# Surrogate-model predictions for known or invented materials

ML-r2SCAN+rVV10 with HSE06 band edges gives Cmc21 Al4CO4(010) on P-4m2 Si3Ge(210) [diamond structure (310)] a valence-band offset (film minus the substrate) of -3.2 eV.
ML-r2SCAN+rVV10 with HSE06 band edges gives barium antimonate (11-20)/CdZnTe2(100) [zincblende (110)] a valence-band offset (film minus the substrate) of -3.3 eV.
ML-r2SCAN+rVV10 with HSE06 band edges predicts that barium triselenide (001)/barium stannate (100) has a valence-band offset (film minus the substrate) of 0.8 eV.
ML-r2SCAN+rVV10 with HSE06 band edges gives calcium carbonate (10-14)/boron subphosphide (10-11) a valence-band offset (film minus the substrate) of -2.4 eV.
ML-r2SCAN+rVV10 with HSE06 band edges gives barium aluminate (0001)/rhombohedral alumina(01-12) a valence-band offset (film minus the substrate) of -0.2 eV.
ML-r2SCAN+rVV10 with HSE06 band edges gives copper gallium diselenide (110)/silicon(100) a valence-band offset (film minus the substrate) of -0.3 eV.
ML-r2SCAN+rVV10 with HSE06 band edges gives cadmium telluride (110)/NbRuSb(110) a valence-band offset (film minus the substrate) of -0.9 eV.
ML-r2SCAN+rVV10 with HSE06 band edges predicts that CuScS2(11-20)/gallium arsenide (100), lattice match 2 has a valence-band offset (film minus the substrate) of -0.7 eV.